{"formula": "amorphous cobalt-niobium-tantalum (86 at.% Co, 9 at.% Nb and 5 at.% Ta)", "xc": "ML-r2SCAN", "remark": "a learned potential made the glass", "formation energy [eV atom⁻¹]": 0.09}
{"formula": "amorphous iron-tantalum-boron (83 at.% Fe, 8 at.% Ta and 9 at.% B)", "xc": "ML-r2SCAN", "remark": "a learned potential made the glass", "formation energy [eV atom⁻¹]": 0.10}
{"formula": "amorphous nickel-bismuth (53 at.% Ni and 47 at.% Bi)", "xc": "ML-r2SCAN", "remark": "a learned potential made the glass", "formation energy [eV atom⁻¹]": 0.14}
{"formula": "amorphous tungsten-nickel-aluminum (51 at.% W, 35 at.% Ni and 14 at.% Al)", "xc": "ML-r2SCAN", "remark": "a learned potential made the glass", "formation energy [eV atom⁻¹]": 0.13}
{"formula": "amorphous Ca32Al14.4O53.6", "xc": "ML-r2SCAN+rVV10", "remark": "a learned potential made the glass", "formation energy [eV atom⁻¹]": -3.20}
{"formula": "amorphous Si21.2Ta7.7Hf3.2O67.9", "xc": "ML-r2SCAN+rVV10", "remark": "a learned potential made the glass", "formation energy [eV atom⁻¹]": -3.03}
{"formula": "amorphous Hf24.7Si12.7O38.2N24.4", "xc": "ML-r2SCAN+rVV10", "remark": "a learned potential made the glass", "formation energy [eV atom⁻¹]": -2.64}
{"formula": "amorphous molybdenum-potassium-nitrogen (12 at.% Mo, 12 at.% K and 76 at.% N)", "xc": "ML-r2SCAN", "remark": "a learned potential made the glass", "formation energy [eV atom⁻¹]": -0.63}
{"formula": "amorphous B34.18Si4.32Sr0.79O60.71", "xc": "ML-r2SCAN+rVV10", "remark": "a learned potential made the glass", "formation energy [eV atom⁻¹]": -2.62}
{"formula": "amorphous silver-tellurium-selenium (16 at.% Ag, 44 at.% Te and 40 at.% Se)", "xc": "ML-r2SCAN+rVV10", "remark": "a learned potential made the glass", "formation energy [eV atom⁻¹]": 0.07}
{"formula": "amorphous Hf71Zr29 oxynitride with 43% N", "xc": "ML-r2SCAN+rVV10", "remark": "a learned potential made the glass", "formation energy [eV atom⁻¹]": -2.82}
{"formula": "amorphous niobium-germanium-tellurium (7 at.% Nb, 33 at.% Ge and 60 at.% Te)", "xc": "ML-r2SCAN+rVV10", "remark": "a learned potential made the glass", "formation energy [eV atom⁻¹]": 0.00}
{"formula": "amorphous (Ti0.76Hf0.24)O2", "xc": "ML-r2SCAN+rVV10", "remark": "a learned potential made the glass", "formation energy [eV atom⁻¹]": -3.41}
{"formula": "amorphous Hf30.5Lu3.4O66.1", "xc": "ML-r2SCAN+rVV10", "remark": "a learned potential made the glass", "formation energy [eV atom⁻¹]": -3.74}
{"formula": "amorphous niobium-silicon-carbon-oxygen (11 at.% Nb, 23 at.% Si, 45 at.% C and 21 at.% O, 2.413 g/cc)", "xc": "ML-r2SCAN+rVV10", "remark": "a learned potential made the glass", "formation energy [eV atom⁻¹]": -0.59}
{"formula": "amorphous Si26Sn8Se38Te28", "xc": "ML-r2SCAN+rVV10", "remark": "a learned potential made the glass", "formation energy [eV atom⁻¹]": -0.23}
{"formula": "amorphous Al25.9Ba10.5Si7.5O39.9N16.3", "xc": "ML-r2SCAN+rVV10", "remark": "a learned potential made the glass", "formation energy [eV atom⁻¹]": -2.62}
{"formula": "amorphous cobalt-niobium-silicon (61 at.% Co, 22 at.% Nb and 17 at.% Si)", "xc": "ML-r2SCAN", "remark": "a learned potential made the glass", "formation energy [eV atom⁻¹]": -0.13}
{"formula": "amorphous Si81H19 at 1.881 g/cm³", "xc": "ML-r2SCAN+rVV10", "remark": "a learned potential made the glass", "formation energy [eV atom⁻¹]": 0.26}
{"formula": "amorphous Al15.5Si11.3B10.9O62.3", "xc": "ML-r2SCAN+rVV10", "remark": "a learned potential made the glass", "formation energy [eV atom⁻¹]": -2.90}
{"formula": "amorphous Zr28.8Si9.1O34.8N27.3", "xc": "ML-r2SCAN+rVV10", "remark": "a learned potential made the glass", "formation energy [eV atom⁻¹]": -2.58}
{"formula": "amorphous La28.7Ca7.2P4O60.2", "xc": "ML-r2SCAN+rVV10", "remark": "a learned potential made the glass", "formation energy [eV atom⁻¹]": -3.53}
{"formula": "amorphous strontium-arsenic-antimony-selenium (42 at.% Sr, 19 at.% As, 7 at.% Sb and 32 at.% Se)", "xc": "ML-r2SCAN+rVV10", "remark": "a learned potential made the glass", "formation energy [eV atom⁻¹]": -1.33}
{"formula": "amorphous titanium-silicon-selenium (31 at.% Ti, 18 at.% Si and 51 at.% Se)", "xc": "ML-r2SCAN+rVV10", "remark": "a learned potential made the glass", "formation energy [eV atom⁻¹]": -0.78}
{"formula": "amorphous In25.6Si8.8Ga3.8O61.8", "xc": "ML-r2SCAN+rVV10", "remark": "a learned potential made the glass", "formation energy [eV atom⁻¹]": -2.11}
{"formula": "amorphous Fe95Ni5", "xc": "ML-r2SCAN", "remark": "a learned potential made the glass", "formation energy [eV atom⁻¹]": 0.10}
{"formula": "amorphous nickel-zirconium-aluminum (86 at.% Ni, 10 at.% Zr and 4 at.% Al)", "xc": "ML-r2SCAN", "remark": "a learned potential made the glass", "formation energy [eV atom⁻¹]": -0.11}
{"formula": "amorphous Ta16.2Zr14.4O69.4", "xc": "ML-r2SCAN+rVV10", "remark": "a learned potential made the glass", "formation energy [eV atom⁻¹]": -3.31}
{"formula": "amorphous germanium-silicon-tellurium-sulfur (11 at.% Ge, 6 at.% Si, 63 at.% Te and 20 at.% S)", "xc": "ML-r2SCAN+rVV10", "remark": "a learned potential made the glass", "formation energy [eV atom⁻¹]": -0.06}
{"formula": "amorphous germanium-arsenic-selenium (8 at.% Ge, 40 at.% As and 52 at.% Se)", "xc": "ML-r2SCAN+rVV10", "remark": "a learned potential made the glass", "formation energy [eV atom⁻¹]": -0.05}
{"formula": "amorphous strontium-molybdenum-titanium (38 at.% Sr, 32 at.% Mo and 30 at.% Ti)", "xc": "ML-r2SCAN", "remark": "a learned potential made the glass", "formation energy [eV atom⁻¹]": 0.27}
{"formula": "amorphous Al95Co5 oxide", "xc": "ML-r2SCAN+rVV10", "remark": "a learned potential made the glass", "formation energy [eV atom⁻¹]": -3.17}